Surrogate-model predictions

a P6/mmm TaB$_2$(10$\bar{1}$2)/P2$_1$/m ZrS$_3$(001) stack was studied in estimated r2SCAN+rVV10 (remark: this method failed a lab check: work of separation), where its work of separation equals 2.1 J/m². a Fm$\bar{3}$m Co$_2$FeAl(110)/Immm Nb$_3$B$_4$(001) stack was studied in estimated r2SCAN+rVV10, where its work of separation equals 4.3 J/m². Within estimated r2SCAN+rVV10, Ti(0001) on ZrC(110) (rock salt structure) (remark: this method has passed no lab check, and failed one on pairs that react) is found to have a work of separation of 4.9 J/m². Within estimated r2SCAN+rVV10, a Pnma IrSi(011)/P$\bar{6}$m2 ZrTe(10$\bar{1}$1) stack is found to have a work of separation of 2.9 J/m². Within estimated r2SCAN+rVV10, a R$\bar{3}$c Al$_2$O$_3$(0001)/Pnma BaBr$_2$(001) stack is found to have a work of separation of 1 J/m². a Fm$\bar{3}$m Co(100)/I4$_1$/amd Sn(101) stack was studied in estimated r2SCAN+rVV10, where its work of separation equals 2.9 J/m². Within estimated r2SCAN+rVV10, an I4/mmm Y$_2$BiO$_2$(103)/Fm$\bar{3}$m RbI(100) stack (remark: this method failed a lab check: work of separation) is found to have a work of separation of 0.3 J/m². a P6/mmm HfB$_2$(11$\bar{2}$0)/Cmcm Ta$_3$N$_5$(110) stack was studied in estimated r2SCAN+rVV10 (remark: this method failed a lab check: work of separation), where its work of separation equals 3.6 J/m².